Calculated results with some random noise added

Task: estimate the approximate HSE06 result for the 1NN complex of the N-on-O substitution with interstitial H in monoclinic HfO2 (P21/c).
Answer: +2/0 thermodynamic level (from VBM) 1.14 eV

Task: estimate the approximate HSE06 result for Y on the Hf sublattice next to La occupying one Zr site in HfZrO4 (Pc) (an ordered alloy).
Answer: thermodynamic charge transition level (0/-2) from the valence band 1.36 eV

Task: estimate the approximate HSE06 result for the nearest-neighbour pair of the C-on-O substitution and Zn at a site normally held by Al in α-Al2O3 (remark: C_O–Zn_Al(-2) is lower with its parts further apart; C_O–Zn_Al(-3) has rearranged away from the named sites).
Answer: transition level above valence band (-2/-3) 5.15 eV

Q: What does approximate HSE06 give for Hf on Al's site next to interstitial N in wurtzite AlN (P63mc)?
A: The energy of the +1/0 transition above the valence band top is 2.15 eV.

Task: estimate the approximate HSE06 result for the Hf_Si-Na_i complex in α-quartz SiO2 (remark: the host may rearrange around Hf_Si–Na_i(-1)).
Answer: +1/-1 charge-state transition energy above the VBM 7.05 eV

Q: What does approximate HSE06 give for a V_O vacancy beside As replacing a Ge atom in rutile GeO2 (P42/mnm)?
A: The thermodynamic +1/-1 level above the valence band is 4.07 eV.

Task: estimate the approximate HSE06 result for Nb occupying one Zr site with Ca at a site normally held by Zr as its nearest neighbour in monoclinic ZrO2.
Answer: (-1/-2) level measured from the valence band maximum 4.33 eV

Task: estimate the approximate HSE06 result for a complex of Mn substituting for Ga and P at a N site in wurtzite GaN (P63mc).
Answer: ε(0/-1) referenced to the valence band edge 2.06 eV